Learned estimates of DFT results.

- Fm-3m BaO(100)/P-4m2 AlInAs2(112) [zincblende (110)] junction: ML-r2SCAN+rVV10 with HSE06 band edges valence band offset (BaO relative to AlInAs2) -1.00 eV